Estimates for ideal, clean interfaces

formula; theory; remark; W_sep [J m⁻²]
B-ended TaB2 (0001) with a Na (110) overlayer; surrogate r2SCAN+rVV10; this method has passed no lab check, and failed one on pairs that react; 1.82
TiAl3 (112)/FeNi3 (110) stack; surrogate r2SCAN+rVV10; -; 4.51
Ba2Nb5O9 (001)/Na (100) stack; surrogate r2SCAN+rVV10; -; 1.34
P-4m2 CdZnTe2(100) [zincblende (110)] on R-3m RbTbS2(10-14); surrogate r2SCAN+rVV10; -; 0.4
LaTaO4 (001)/AlP (110) stack; surrogate r2SCAN+rVV10; -; 1.51
MgPd (110)/Pd3S (001) stack; surrogate r2SCAN+rVV10; -; 2.39
Sb2Te (0001)/K2Te (111) stack; surrogate r2SCAN+rVV10; this method failed a lab check: work of separation; 0.21
MoP (10-11)/VN (100) stack; surrogate r2SCAN+rVV10; -; 2.32
P6222 NbSi2(10-10) on F-43m HfPdSn(100); surrogate r2SCAN+rVV10; this method failed a lab check: work of separation; 3.09
P63/mmc Hf(0001) on P42/mnm MoO2(101); surrogate r2SCAN+rVV10; -; 4.61
NdPt2 (110)/NaMgF3 (001) stack; surrogate r2SCAN+rVV10; this method failed a lab check: work of separation; 1.07
I4/mcm Ta5Si3(110) on Pm-3m TbZn(110); surrogate r2SCAN+rVV10; -; 3.27